CuP2O6 (C2/c) | ML-r2SCAN+U | maximum spin moment within an atomic sphere: 0.78 μ_B
orthorhombic CaMnRhP2 (Cmmm, no. 65) | ML-DFT-r2SCAN | maximum spin moment within an atomic sphere: 3.30 μ_B
tetragonal Sr2Ni6Pt5 (I4/mmm, no. 139) | ML-DFT-r2SCAN | maximum spin moment within an atomic sphere: 0.88 μ_B
orthorhombic Y7Co2Se2 (Imm2, no. 44) | ML-DFT-r2SCAN | maximum spin moment within an atomic sphere: 1.45 μ_B
triclinic Ca3Nb3Fe3C3Se3O22 (P-1, no. 2) | ML-r2SCAN+U | maximum spin moment within an atomic sphere: 3.62 μ_B
tetragonal SrNiF4 (I4/mcm, no. 140) | ML-r2SCAN+U | maximum spin moment within an atomic sphere: 1.74 μ_B
tetragonal Ir5ZnGa4 (P4/mmm, no. 123) | ML-DFT-r2SCAN | maximum spin moment within an atomic sphere: 0.32 μ_B
monoclinic FeCrScS4 (P2, no. 3) | ML-DFT-r2SCAN | maximum spin moment within an atomic sphere: 3.22 μ_B
monoclinic Y2Fe2Cu2S (Cc, no. 9) | ML-DFT-r2SCAN | maximum spin moment within an atomic sphere: 2.70 μ_B
monoclinic Y2NiSiO6 (P21, no. 4) | ML-r2SCAN+U | maximum spin moment within an atomic sphere: 1.61 μ_B
orthorhombic Co2IrZn2 (Cmmm, no. 65) | ML-DFT-r2SCAN | maximum spin moment within an atomic sphere: 1.87 μ_B
monoclinic Bi2NiSiO6 (P21/c, no. 14) | ML-r2SCAN+U | maximum spin moment within an atomic sphere: 1.73 μ_B
Y12Zn13CuAg3Ru3 (I4/mmm) | ML-DFT-r2SCAN | maximum spin moment within an atomic sphere: 0.27 μ_B
orthorhombic Ta2NiSi (Cmcm, no. 63) | ML-DFT-r2SCAN | maximum spin moment within an atomic sphere: 0.28 μ_B
tetragonal TiMn2B2 (I4/mmm, no. 139) | ML-DFT-r2SCAN | maximum spin moment within an atomic sphere: 2.14 μ_B
tetragonal V3AuAg (I4mm, no. 107) | ML-DFT-r2SCAN | maximum spin moment within an atomic sphere: 1.55 μ_B
tetragonal Cr3IrRh4 (I4/mmm, no. 139) | ML-DFT-r2SCAN | maximum spin moment within an atomic sphere: 2.81 μ_B
orthorhombic Sm11Co4Al9 (Cmmm, no. 65) | ML-DFT-r2SCAN (remark: 4f moments left out) | maximum spin moment within an atomic sphere: 1.28 μ_B
monoclinic Hf2Zr2Nb6Cu3Ir7 (P2, no. 3) | ML-DFT-r2SCAN | maximum spin moment within an atomic sphere: 0.31 μ_B
orthorhombic NbPtCu (Pnma, no. 62) | ML-DFT-r2SCAN | maximum spin moment within an atomic sphere: 0.27 μ_B
Na2USe3 (C2/m) | ML-r2SCAN+rVV10 | maximum spin moment within an atomic sphere: 2.03 μ_B
Na2MnRh2S6 (C2/m) | ML-DFT-r2SCAN | maximum spin moment within an atomic sphere: 3.07 μ_B
SrCoVO5 (C2/c) | ML-r2SCAN+U | maximum spin moment within an atomic sphere: 2.82 μ_B
orthorhombic Fe2CoSnSe (Cmmm, no. 65) | ML-DFT-r2SCAN | maximum spin moment within an atomic sphere: 2.67 μ_B
NiInS4 (P21/c) | ML-DFT-r2SCAN | maximum spin moment within an atomic sphere: 1.26 μ_B
monoclinic Ge4H2CoN2O5Se (P21, no. 4) | ML-r2SCAN+rVV10 | maximum spin moment within an atomic sphere: 2.48 μ_B
tetragonal YCuPtGe2 (I-4m2, no. 119) | ML-DFT-r2SCAN | maximum spin moment within an atomic sphere: 0.25 μ_B
monoclinic Ti6Nb7In4Ni6Pt18 (P2/m, no. 10) | ML-DFT-r2SCAN | maximum spin moment within an atomic sphere: 0.46 μ_B
orthorhombic Ta3Cr2AlB4 (Amm2, no. 38) | ML-DFT-r2SCAN | maximum spin moment within an atomic sphere: 0.84 μ_B
In3Mo3Cu (P21/m) | ML-DFT-r2SCAN | maximum spin moment within an atomic sphere: 0.48 μ_B
tetragonal URhIn5 (P4/mmm, no. 123) | ML-DFT-r2SCAN | maximum spin moment within an atomic sphere: 2.60 μ_B
monoclinic Cu5Mn2O2(AsO4)4 (C2, no. 5) | ML-r2SCAN+U | maximum spin moment within an atomic sphere: 3.24 μ_B